Crystal & Space group & Theory & Formation energy [eV/atom] \\
\hline
rhombohedral KLaO$_{2}$ & R$\bar{3}$m, no. 166 & ML-r2SCAN & -2.87 \\